Q: What does ML-r2SCAN give for In13Cu9Ni12Sn3 (P63mc)?
A: The plasmonic quality factor −ε1/ε2 at 633 nm is 0.29.

Q: What does ML-r2SCAN give for ZnNb5Sb2 (I4/mcm, no. 140)?
A: The plasmonic quality factor −ε1/ε2 at 633 nm is 0.04.

Q: What does ML-r2SCAN give for NiLaSb4 (F-43m, no. 216)?
A: The plasmonic quality factor −ε1/ε2 at 633 nm is 0.18.

Q: What does ML-r2SCAN give for Ir7Sc (Fm-3m, no. 225)?
A: The plasmonic quality factor −ε1/ε2 at 633 nm is 0.59.

Q: What does ML-r2SCAN give for Rh3Cr3MgN3 (I-4m2, no. 119)?
A: The plasmonic quality factor −ε1/ε2 at 633 nm is 0.16.

Task: estimate the ML-r2SCAN result for Ru4Ga3Al2Zr8Hf3 (P4/mmm, no. 123).
Answer: plasmonic quality factor −ε1/ε2 at 633 nm 0.00

Q: What does ML-r2SCAN give for Pd3V2Al11Dy3 (R3m, no. 160)?
A: The plasmonic quality factor −ε1/ε2 at 633 nm is 0.00.

Q: What does ML-r2SCAN give for ZnAu2Nb (P4/mmm, no. 123)?
A: The plasmonic quality factor −ε1/ε2 at 633 nm is 0.31.

Task: estimate the ML-r2SCAN result for Cd8Pt4Sr3 (Fm-3m, no. 225).
Answer: plasmonic quality factor −ε1/ε2 at 633 nm 0.69

Q: What does ML-r2SCAN give for MgVFe4Co2 (P63/mmc)?
A: The plasmonic quality factor −ε1/ε2 at 633 nm is 0.08.

Task: estimate the ML-r2SCAN result for Ga5Cr5Si6 (Cmmm, no. 65).
Answer: plasmonic quality factor −ε1/ε2 at 633 nm 0.03

Q: What does ML-r2SCAN give for AlSb (P6_3/mmc, no. 194)?
A: The plasmonic quality factor −ε1/ε2 at 633 nm is 0.01.

Task: estimate the ML-r2SCAN result for Sc2ZrPd (P4/mmm).
Answer: plasmonic quality factor −ε1/ε2 at 633 nm 0.45

Task: estimate the ML-r2SCAN result for ZnCoMg2 (Pm, no. 6).
Answer: plasmonic quality factor −ε1/ε2 at 633 nm 0.18

Task: estimate the ML-r2SCAN result for Ga2Au4Sn (I4/mmm, no. 139).
Answer: plasmonic quality factor −ε1/ε2 at 633 nm 1.17

Q: What does ML-r2SCAN give for AlFeSr (C2/m, no. 12)?
A: The plasmonic quality factor −ε1/ε2 at 633 nm is 0.15.